Surrogate-model predictions

Gd3BiO3 (20-1) on an YSF (0001) substrate / ML-r2SCAN+rVV10 / ideal work of separation: 1.62 J m-2
Cu3Al (001) on a Ni2In3 (0001) substrate / ML-r2SCAN+rVV10 / ideal work of separation: 2.14 J m-2
Fm-3m HgPo(110) on R-3c LaCuO3(11-20) / ML-r2SCAN+rVV10 / ideal work of separation: 1.3 J m-2
AgAlO2 (10-10) on an InGaO3 (11-20) substrate / ML-r2SCAN+rVV10 / ideal work of separation: 0.71 J m-2
Ti2GaN (10-11) on a Ti4O5 (001) substrate / ML-r2SCAN+rVV10 / ideal work of separation: 2.21 J m-2
Fm-3m HgPo(100) on Fd-3m Pd13Te3(100) / ML-r2SCAN+rVV10 / ideal work of separation: 2.14 J m-2
Ru (0001) on a GaS (0001) substrate / ML-r2SCAN+rVV10 (remark: this method failed a lab check: work of separation) / ideal work of separation: 1.21 J m-2
K2PtCl6 (111) on a LaOF (101) substrate / ML-r2SCAN+rVV10 / ideal work of separation: 0.6 J m-2
ZrSe2 (0001) on an Y2GeO5 (20-1) substrate / ML-r2SCAN+rVV10 / ideal work of separation: 0.52 J m-2
P4/nmm CaHBr(001) on P63/mmc MoS2(0001) / ML-r2SCAN+rVV10 / ideal work of separation: 0.25 J m-2
Pt (111) on a MnO2 (100) substrate / ML-r2SCAN+rVV10 (remark: this method failed a lab check: work of separation) / ideal work of separation: 1.35 J m-2
ZrSi (001) on a MoGe2 (001) substrate / ML-r2SCAN+rVV10 / ideal work of separation: 2.83 J m-2